Machine-learning estimates for materials that may not exist:

ML-r2SCAN with HSE06's shift run on non-crystalline hafnium lanthanum yttrium aluminum oxide (Hf0.75La0.11Y0.09Al0.05O1.875) (remark: a learned potential made the glass; this method failed a lab check) finished: predicted E_g (Tauc) = 5.54 eV
ML-r2SCAN with HSE06's shift run on non-crystalline Se-Te-Ge-Sb (23 at.% Te, 20 at.% Ge and 11 at.% Sb, balance Se) (remark: a learned potential made the glass; this method failed a lab check) finished: predicted E_g (Tauc) = 1.15 eV
ML-r2SCAN with HSE06's shift run on amorphous Si59Y19Ca14Na8 oxide (remark: a learned potential made the glass; this method failed a lab check) finished: predicted E_g (Tauc) = 6.47 eV
ML-r2SCAN with HSE06's shift run on amorphous Nb50Al27Ni23 oxide (remark: a learned potential made the glass; this method failed a lab check) finished: predicted E_g (Tauc) = 4.21 eV
ML-r2SCAN with HSE06's shift run on non-crystalline Te-As-Nb (20 at.% As and 14 at.% Nb, balance Te) (remark: a learned potential made the glass; this method failed a lab check) finished: predicted E_g (Tauc) = 0.78 eV
ML-r2SCAN with HSE06's shift run on non-crystalline hafnium tantalum phosphorus silicon oxide (Hf0.48Ta0.22P0.15Si0.15O2.185) (remark: a learned potential made the glass; this method failed a lab check) finished: predicted E_g (Tauc) = 5.18 eV
ML-r2SCAN with HSE06's shift run on non-crystalline zirconium niobium lanthanum oxide (Zr0.62Nb0.23La0.15O2.04) (remark: a learned potential made the glass; this method failed a lab check) finished: predicted E_g (Tauc) = 4.54 eV
ML-r2SCAN with HSE06's shift run on non-crystalline Ge-Te-Sb-Se (37 at.% Te, 17 at.% Sb and 6 at.% Se, balance Ge) (remark: a learned potential made the glass; this method failed a lab check) finished: predicted E_g (Tauc) = 0.39 eV
ML-r2SCAN with HSE06's shift run on non-crystalline Se-Sb-Ag-Ge (24 at.% Sb, 21 at.% Ag and 15 at.% Ge, balance Se) (remark: a learned potential made the glass; this method failed a lab check) finished: predicted E_g (Tauc) = 0.58 eV
ML-r2SCAN with HSE06's shift run on amorphous Si93Hf7 oxide (remark: a learned potential made the glass; this method failed a lab check) finished: predicted E_g (Tauc) = 6.90 eV
ML-r2SCAN with HSE06's shift run on non-crystalline Se-Te-Ag (32 at.% Te and 23 at.% Ag, balance Se) (remark: a learned potential made the glass; this method failed a lab check) finished: predicted E_g (Tauc) = 0.48 eV
ML-r2SCAN with HSE06's shift run on amorphous Ge34Zn51S15 (remark: a learned potential made the glass; this method failed a lab check) finished: predicted E_g (Tauc) = 0.96 eV